Estimates for ideal, clean interfaces

formula  functional  remark  work of separation [J/m²]
CuPd(110) on Si3N4(10−10) (β-silicon nitride structure)  ML-estimated r2SCAN+rVV10  this method failed its lab check  2.31
Cu3Au(111) on ZrN(110) (rock salt structure)  ML-estimated r2SCAN+rVV10  this method has passed no lab check, and failed one on pairs that react  2.76
Ru(0001) (P6_3/mmc)/RbHoS2(10-14) (R-3m) interface  ML-estimated r2SCAN+rVV10  this method failed a lab check: work of separation  1.5
Rh(111) on a BaWO4(101) substrate  ML-estimated r2SCAN+rVV10  this method failed a lab check: a work of adhesion's change between two substrates  0.74
I4/mmm MoSi2(110) on F-43m AlP(100)  ML-estimated r2SCAN+rVV10  this method failed a lab check: work of separation  1.87
Pd2Si(0001) (P-62m)/Sr(0001) (P6_3/mmc) interface  ML-estimated r2SCAN+rVV10  -  2.11
LaInO3(001) (Pnma)/Bi2O2Se(103) (I4/mmm) interface  ML-estimated r2SCAN+rVV10  -  1.11
Lu2Si2O7(010) (C2/m)/MgBr2(0001) (P-3m1) interface  ML-estimated r2SCAN+rVV10  -  0.35